Estimates for ideal, clean interfaces

With surrogate r2SCAN+rVV10, we obtain for hexagonal Nd (0001) deposited on tetragonal AgAlS2 (110) (remark: this method failed a lab check: work of separation) a work of separation of 1.83 J/m².

With surrogate r2SCAN+rVV10, we obtain for rock-salt ErAs (100) deposited on cubic BaTe (100) (remark: this method failed a lab check: work of separation) a work of separation of 0.48 J/m².

With surrogate r2SCAN+rVV10, we obtain for Im-3m Nb(110) on C2/m TaSb2(10-1) a work of separation of 2.43 J/m².

Calculations on cubic YNiBi (110) deposited on cubic KBr (100) with surrogate r2SCAN+rVV10 yield a work of separation of 0.42 J/m².

With surrogate r2SCAN+rVV10, we obtain for RuAl(110) on NbO(110) (niobium monoxide structure) (remark: this method has passed no lab check, and failed one on pairs that react) a work of separation of 3.44 J/m².

With surrogate r2SCAN+rVV10, we obtain for cubic CdS (110) deposited on tetragonal Dy2O2Te (103) a work of separation of 0.69 J/m².

Calculations on hexagonal Si3N4 (0001) deposited on trigonal SnS2 (0001) with surrogate r2SCAN+rVV10 yield a work of separation of 0.43 J/m².

Calculations on I4/mcm Ni2B(101) on P-62m Pd2Si(0001) with surrogate r2SCAN+rVV10 yield a work of separation of 3.68 J/m².

With surrogate r2SCAN+rVV10, we obtain for I4/mmm SrGa4(112) on F-43m CdS(110) (remark: this method failed a lab check: work of separation) a work of separation of 0.98 J/m².

With surrogate r2SCAN+rVV10, we obtain for cubic NiAl (110) deposited on B2 PrMg (100) a work of separation of 2.36 J/m².

With surrogate r2SCAN+rVV10, we obtain for cubic PtSn2 (110) deposited on chalcopyrite ZnSnSb2 (110) (remark: this method failed a lab check: work of separation) a work of separation of 1.04 J/m².

With surrogate r2SCAN+rVV10, we obtain for Pbcn V2C(110) on Pm-3m HfRu(110) a work of separation of 4.15 J/m².

Calculations on orthorhombic Sb2Se3 (100) deposited on cubic CoCr2O4 (110) with surrogate r2SCAN+rVV10 yield a work of separation of 0.89 J/m².

With surrogate r2SCAN+rVV10, we obtain for hexagonal Zr3Al3C5 (0001) deposited on orthorhombic NiGe (001) a work of separation of 2.42 J/m².

With surrogate r2SCAN+rVV10, we obtain for trigonal Ni2In3 (10-10) deposited on orthorhombic Ag3Sn (100) a work of separation of 2 J/m².

Calculations on rhombohedral AgScO2 (01-12) deposited on tetragonal HgCdTe2 (001) [zincblende (100)] with surrogate r2SCAN+rVV10 yield a work of separation of 0.47 J/m².